Rough figures, taken from calculations and perturbed at random.

In this work, the shift of the electron barrier for S_Si at the a-Ti0.33(Si,Ge)0.67/Si0.5Ge0.5 contact (sample 4, plane 3, site 1, neighbours: 3 Ge, 1 Si) at the approximate HSE06 + SOC level is -0.66 eV.
In the approximate r2SCAN description of the interface between crystalline Ir3Zn and amorphous Al2O3, with 7 O/nm² at the interface (remark: a learned potential made the glass), the unrelaxed work of separation is about 1.35 J/m².
For Ga-site Ca adjacent to a vacancy on the Ga sublattice in monoclinic Ga2O3 (remark: Ca_Ga–v_Ga(-3) may not be converged; Ca_Ga–v_Ga(-4) may not be converged; Ca_Ga–v_Ga can rearrange into a lower defect), the transition level above valence band (-3/-4) expected from approximate r2SCAN is about 1.15 eV.
With exchange and correlation described by approximate HSE06, the transition level above valence band (+2/+1) for substitutional As adjacent to substitutional Te in c-Si is -0.36 eV.
System: Ga-site Fe adjacent to a vacancy on the N sublattice in wurtzite GaN (P63mc, no. 186); functional: approximate HSE06; transition level above valence band (+2/+1): about 0.90 eV.
For O-site C adjacent to Hf-site Si in HfO2 (Pca21, no. 29) (remark: the host may rearrange around C_O–Si_Hf(+6); C_O–Si_Hf(+6) may not be converged), the transition level above valence band (+6/+4) expected from approximate r2SCAN is 1.9 eV.
Note that the approximate r2SCAN free energy of segregation to grain boundaries for the Li impurity in HCP Co at T = 550 K is -0.14 eV.
